Values estimated by a neural network for known or invented materials (not simulated directly):

We ran ML-r2SCAN+rVV10 with HSE06 band edges on zirconia(110) [Fm-3m] deposited on Bi12GeO20(110) [I23] and found that its valence band offset Ev(ZrO2) − Ev(Bi12GeO20) is -0.61 eV.
We ran ML-r2SCAN+U on SrFe4O7 in P-31m and found that its heat of formation is -1.95 eV per atom.
We ran ML-DFT (r2SCAN) on SrZnTeO5 in C2/c (remark: without LO-TO splitting) and found that its highest-frequency Γ mode without LO–TO splitting is 773 cm⁻¹.
We ran ML-hybrid DFT (HSE06) on ThZrO2S2 in Pmma and found that its estimated energy band gap is 2.39 eV.